ML estimates for materials that may not exist.

With ML-DFT-r2SCAN, we obtain for amorphous Fe72Co20Al4W4 (remark: a learned potential made the glass) a ΔEf of 0.1 eV per atom.

Calculations on amorphous Ge21Ag7Te72 with ML-r2SCAN+rVV10 (remark: a learned potential made the glass) yield a ΔEf of 0.1 eV per atom.

Calculations on amorphous Ta50Hf32Si18 oxide with ML-r2SCAN+rVV10 (remark: a learned potential made the glass) yield a ΔEf of -3.2 eV per atom.

Calculations on amorphous Ge19In24Te57 with ML-r2SCAN+rVV10 (remark: a learned potential made the glass) yield a ΔEf of -0.1 eV per atom.

With ML-r2SCAN+rVV10, we obtain for melt-quenched amorphous Si0.56La0.44O0.63N0.77 (remark: a learned potential made the glass) a ΔEf of -2.3 eV per atom.

With ML-r2SCAN+rVV10, we obtain for melt-quenched amorphous ZrO2-Nb2O5-SiO2 (molar ratio 70.8:12.4:16.9) (remark: a learned potential made the glass) a ΔEf of -3.4 eV per atom.

With ML-r2SCAN+rVV10, we obtain for melt-quenched amorphous SiO2-Al2O3-CaO (molar ratio 65.5:17:17.5) (remark: a learned potential made the glass) a ΔEf of -3.1 eV per atom.

With ML-DFT-r2SCAN, we obtain for a-Co54Ta32Zr14 (remark: a learned potential made the glass) a ΔEf of 0.0 eV per atom.

With ML-r2SCAN+rVV10, we obtain for melt-quenched amorphous Se60W27As13 (remark: a learned potential made the glass) a ΔEf of -0.4 eV per atom.

With ML-r2SCAN+rVV10, we obtain for melt-quenched amorphous WO3-P2O5 (molar ratio 79.5:20.5) (remark: a learned potential made the glass) a ΔEf of -2.2 eV per atom.

Calculations on amorphous K23Sb33Sn21Se23 with ML-r2SCAN+rVV10 (remark: a learned potential made the glass) yield a ΔEf of -0.4 eV per atom.

Calculations on melt-quenched amorphous GeO2-TeO2-La2O3 (molar ratio 73.1:25.4:1.5) with ML-r2SCAN+rVV10 (remark: a learned potential made the glass) yield a ΔEf of -1.6 eV per atom.

With ML-r2SCAN+rVV10, we obtain for melt-quenched amorphous Te67Ge14Sb10Se9 (remark: a learned potential made the glass) a ΔEf of 0.0 eV per atom.

With ML-r2SCAN+rVV10, we obtain for melt-quenched amorphous As42Se38Ge13Ag7 (remark: a learned potential made the glass) a ΔEf of 0.0 eV per atom.

Calculations on melt-quenched amorphous WO3-CaO (molar ratio 59:41) with ML-r2SCAN+rVV10 (remark: a learned potential made the glass) yield a ΔEf of -2.7 eV per atom.

With ML-r2SCAN+rVV10, we obtain for melt-quenched amorphous Al0.54Bi0.29Y0.17O0.86N0.42 (remark: a learned potential made the glass) a ΔEf of -2.3 eV per atom.

With ML-r2SCAN+rVV10, we obtain for melt-quenched amorphous Te41Nb34As17In8 (remark: a learned potential made the glass) a ΔEf of -0.3 eV per atom.

Calculations on melt-quenched amorphous Mo49Hf43N4B4 with ML-DFT-r2SCAN (remark: a learned potential made the glass) yield a ΔEf of 0.0 eV per atom.

With ML-r2SCAN+rVV10, we obtain for melt-quenched amorphous Hf0.78Ti0.22O0.84N0.77 (remark: a learned potential made the glass) a ΔEf of -2.7 eV per atom.

Calculations on amorphous Ga38Y38Si17W7 with ML-DFT-r2SCAN (remark: a learned potential made the glass) yield a ΔEf of -0.4 eV per atom.

With ML-r2SCAN+rVV10, we obtain for melt-quenched amorphous B59H41 (2.074 g/cc) (remark: a learned potential made the glass) a ΔEf of 0.1 eV per atom.

With ML-r2SCAN+rVV10, we obtain for melt-quenched amorphous Ba0.42Zr0.3Hf0.28O0.96N0.41 (remark: a learned potential made the glass) a ΔEf of -2.8 eV per atom.

With ML-r2SCAN+rVV10, we obtain for melt-quenched amorphous Ge39Se30Te17Sb14 (remark: a learned potential made the glass) a ΔEf of 0.0 eV per atom.

Calculations on amorphous Zn49Co18Sn17Te16 oxide with ML-r2SCAN+rVV10 (remark: a learned potential made the glass) yield a ΔEf of -1.6 eV per atom.